Predictions of a model fitted to DFT for real and hypothetical materials (not simulated directly)

Within ML-DFT-r2SCAN, Hf2ZrRh3 (#123) is found to have a cohesive energy per atom with spin-orbit coupling (SOC) of 6.48 eV/atom.